Surrogate-model predictions

TmTl(100) [Pm-3m] covered by antimony(0001) [R-3m] | ML-estimated r2SCAN+rVV10 | work of separation: 1.8 J/m²